Values estimated by a neural network for possibly hypothetical materials

Q: What does ML-r2SCAN+rVV10 with HSE06 band edges give for rock-salt KF(100) with a SiO2(100) (P41212) overlayer?
A: The CBO (SiO2 − KF) is -0.4 eV.